Machine-learning estimates, not calculations

With ML-predicted HSE06, we obtain for an As-for-Hf substitution neighboring a Ca-for-Hf substitution (As_Hf–Ca_Hf) in monoclinic HfO2 (P2_1/c) a binding energy Eb (energy released on pairing) for (As_Hf-Ca_Hf)^+ formed from As_Hf^+ + Ca_Hf^0 of 0.78 eV.